# A fitted model's guesses (not simulated directly)

Crystal & Space group & Theory & Interband imaginary permittivity ε″ at 0.5 eV \\
\hline
trigonal Al6S & P-31c & ML-r2SCAN meta-GGA & 143 \\